compound & symmetry & case & theory & remark & (+1/0) level relative to the valence band maximum [eV] \\
\hline
cubic ZnSr₃O₄ & P4̄3m & Oᵢ defect & ML-hybrid DFT (HSE06) & further charges may be stable & 0.42 \\
orthorhombic Be₂BaSi₂O₇ & Cmcm & v(O) defect & ML-DD-RSH-CAM & further charges may be stable & 4.85 \\
monoclinic ordered Ti₀.₅Hf₀.₅O₂ & Cm & Nb(Hf) defect & ML-r2SCAN with HSE06 band edges & further charges may be stable & 3.63 \\
CuNiSbO3 & P212121 & F on O's site & ML-r2SCAN with HSE06 band edges & further charges may be stable & 1.34 \\
cubic In₇GeIrO₈ & F4̄3m & Cl(O) defect & ML-r2SCAN with HSE06 band edges & further charges may be stable & 1.39 \\
monoclinic Cd₂HgSe₃ & Cc & Hᵢ defect & ML-DD-RSH-CAM & further charges may be stable & 1.28 \\
triclinic W₃V₂O₁₄ & P1 & vanadium interstitial & ML-r2SCAN with HSE06 band edges & further charges may be stable & 2.69 \\
orthorhombic CaH₄C₄O₆ (calcium tartrate) & C222₁ & Au(O) defect & ML-r2SCAN with HSE06 band edges & further charges may be stable & 2.57 \\
Ga4HfO8 & C2/m & O vacancy & ML-DD-RSH-CAM & further charges may be stable & 4.41 \\
Lu3AlN4 & Cm & Al vacancy & ML-hybrid DFT (HSE06) & further charges may be stable & 0.80 \\
BaSm2PtO5 & P4/mbm & Sc on Sm's site & ML-r2SCAN with HSE06 band edges & further charges may be stable; 4f levels left out & 0.52 \\
rhombohedral VAl₂Te₄ & R3̄m & vanadium interstitial & ML-r2SCAN+rVV10 with HSE06 band edges & further charges may be stable & 1.07 \\
monoclinic CdCu₂SiSeS₃ & Cm & Dy(Cd) defect & ML-hybrid DFT (HSE06) & further charges may be stable; 4f levels left out & 2.02 \\
double perovskite lanthanum magnesium titanate & - & Ge(La) defect & ML-r2SCAN with HSE06 band edges & further charges may be stable & 2.99 \\
orthorhombic InYTe₂ & Amm2 & I(Te) defect & ML-r2SCAN with HSE06 band edges & further charges may be stable & 0.33 \\
trigonal UB₁₂H₁₂ & P31c & v(H) defect & ML-DD-RSH-CAM & further charges may be stable & 0.83 \\
monoclinic GaBiTe & Cm & v(Bi) defect & ML-hybrid DFT (HSE06) & further charges may be stable & 0.29 \\
monoclinic La₂GeTe₄ & C2/m & La(Ge) defect & ML-DD-RSH-CAM & further charges may be stable & 1.30 \\
rhombohedral Al₃Sr₃As₅ & R3̄c & Alᵢ defect & ML-hybrid DFT (HSE06) & further charges may be stable & 1.46 \\
CsRbP3 & Fmmm & P on Rb's site & ML-hybrid DFT (HSE06) & further charges may be stable & 0.26 \\
rhombohedral GaCa₂BaO₄F & R3m & N(O) defect & ML-hybrid DFT (HSE06) & further charges may be stable & 1.51 \\
HgZn2S3 & Fdd2 & W on Zn's site & ML-hybrid DFT (HSE06) & further charges may be stable & 1.83 \\
tetragonal erbium phosphate & - & N(O) defect & ML-hybrid DFT (HSE06) & further charges may be stable; 4f levels left out & 1.36 \\
Sc2W3O12 & Pbcn & O vacancy & ML-r2SCAN with HSE06 band edges & further charges may be stable & 3.72 \\
monoclinic Ca₄LaO(BO₃)₃ (lanthanum calcium oxyborate) & Cm & Zr(La) defect & ML-hybrid DFT (HSE06) & further charges may be stable & 5.28 \\
As3Sb2Te5 & I-43m & Te vacancy & ML-r2SCAN with HSE06 band edges & further charges may be stable & 0.38 \\
cubic Li₂O (lithium oxide) & Fm3̄m & Co(Li) defect & ML-hybrid DFT (HSE06) & further charges may be stable & 4.12 \\
tetragonal Li₈N₂S & I4₁md & v(N) defect & ML-r2SCAN with HSE06 band edges & further charges may be stable & 2.98 \\
monoclinic GaBeCuSe₃ & Cm & Mg(Cu) defect & ML-r2SCAN with HSE06 band edges & further charges may be stable & 1.72 \\
orthorhombic LaLuO₃ (lanthanum lutetium oxide) & Pnma & Cr(Lu) defect & ML-r2SCAN with HSE06 band edges & further charges may be stable & 1.72 \\
InGaSb2 & P-4m2 & Sb on In's site & ML-hybrid DFT (HSE06) & further charges may be stable & 0.43 \\
hexagonal BaGa₂O₄ (barium gallate) & P6₃ & Cl(O) defect & ML-r2SCAN with HSE06 band edges & further charges may be stable & 4.15 \\